Estimates from a network trained on simulations for real and hypothetical materials.

With ML-r2SCAN meta-GGA, we obtain for monoclinic SnNi₅Cu₅InGe₂ in P2/c, monoclinic a transverse contraction ratio of 0.358.

Calculations on tetragonal NdGe₂PdRh in P4/mbm, tetragonal with ML-r2SCAN meta-GGA yield a transverse contraction ratio of 0.342.

Calculations on tetragonal Au₄PtY₅ in P4/mmm, tetragonal with ML-r2SCAN meta-GGA yield a transverse contraction ratio of 0.342.

With ML-r2SCAN+U, we obtain for Mg2(PoO3)F2 in Pnma a transverse contraction ratio of 0.249.

Calculations on tetragonal Zr₄ScP₅ in I4/mmm, tetragonal with ML-r2SCAN meta-GGA yield a transverse contraction ratio of 0.253.

Calculations on tetragonal NMnIr₆ in P4/mmm, tetragonal with ML-r2SCAN meta-GGA yield a transverse contraction ratio of 0.251.

With ML-r2SCAN+rVV10, we obtain for cubic lead(IV) sulfide in Pa-3, cubic a transverse contraction ratio of 0.420.

Calculations on tetragonal RaGeP in P4/nmm, tetragonal with ML-r2SCAN+rVV10 yield a transverse contraction ratio of 0.331.